Predictions of a model fitted to DFT for known or invented materials (not calculations)

Q: What does ML-r2SCAN give for the Mg–Ag antisite pair in Mg2ZnCo4Ag8Pt3 [No. 83] (charge: 0)?
A: The energy required to interchange two atoms on nearby lattice sites is 0.01 eV.

Q: What does ML-r2SCAN give for the (001) surface of AlZrO4 [P-1] (from the bulk band edges)?
A: The ionization potential (IP) is 7.51 eV.

Task: estimate the ML-HSE06 result for Ca4Al6O12(SO4) (calcium sulfoaluminate) [No. 217].
Answer: predicted energy gap 6.10 eV

Task: estimate the ML-LDA result for CsRb3Sc3BiO12 [No. 148].
Answer: bulk modulus B_0 69 GPa

Q: What does ML-r2SCAN give for the (010) surface of Rb2U3O8(SeO3)2 [P-1]?
A: The ionization potential (IP) is 6.11 eV.

Q: What does ML-r²SCAN+rVV10 give for a-Ge7Se39S54 (remark: a learned potential made the glass)?
A: The ρ is 3.03 g/cm3.

Q: What does ML-RPBE give for the (11-1) surface plane of ordered Ti0.5Zr0.5O2 [No. 14]?
A: The RPBE adsorption energy of N is 2.62 eV.

Q: What does ML-r²SCAN+rVV10 give for bilayer CoAg2Cl6 (remark: this method failed a lab check)?
A: The separation energy per unit area is 0.263 J/m^2.

Task: estimate the ML-r2SCAN result for Tl2FeAs2S5 [Cmce].
Answer: shear elastic modulus 11.5 GPa

Q: What does ML-r²SCAN with hybrid band edges give for amorphous Ge0.9Ta0.1O2.05/Ga2AsP (remark: a learned potential made the glass; this method failed a lab check)?
A: The conduction band offset (CBO, Ge0.9Ta0.1O2.05 relative to Ga2AsP) is 0.65 eV.

Q: What does ML-r2SCAN give for the (100) surface plane of ZrOsAs [No. 216]?
A: The work function Φ is 3.68 eV.

Task: estimate the ML-r2SCAN result for the ZrB2/AlN(10-10) metal-semiconductor junction.
Answer: interfacial energy σ 2.98 J/m^2

Task: estimate the ML-r²SCAN with HSE06 band edges result for the GdSi/AlN(0001) metal-semiconductor junction (remark: this method failed a lab check; 4f levels left out).
Answer: Schottky barrier height for electrons 1.94 eV

Task: estimate the ML-r2SCAN result for a-Si0.64Y0.22Al0.14O1.087N0.488 (remark: a learned potential made the glass).
Answer: formation energy -2.50 eV/atom

Task: estimate the ML-r²SCAN+rVV10 result for Ca4Te2S5 [No. 158].
Answer: shear elastic modulus 21.3 GPa

Q: What does ML-r²SCANh give for NaCdGeAs2 [P-1] (remark: without LO-TO splitting)?
A: The maximum zone-center phonon frequency (no LO-TO splitting) is 287 cm-1.